Estimated by a model fitted to DFT

compound  space group  system  method  migration barrier [eV]
ZrO2  P21/c  +5 state of Nb interstitial, monoclinic  estimated r2SCAN  2.15